Estimates, from a fitted model

S0.99Se0.01    ML-estimated κ_L    2.00 W/(m K)